formula; theory; remark; result
amorphous Sb21S3Se38Te38; ML-r²SCAN+rVV10; a learned potential made the glass; formation energy -0.02 eV/atom
Al0.4375Ga0.5625Sb/In0.8125Ga0.1875As0.8125Sb0.1875 on InAs0.6875P0.3125(110); ML-HSE06+SOC; this method failed a lab check; electron barrier from the first layer into the second -1.07 eV
Cu3Au(111)/Ti-terminated Ti2AlC(0001) (211 MAX structure) interface; ML-r²SCAN+rVV10; this method failed a lab check; work of separation 4.18 J/m²
InGaSb2(100) [zincblende (110)] with a CsCl(110) overlayer; ML-r²SCAN+rVV10; this method failed a lab check; work of separation 0.27 J/m²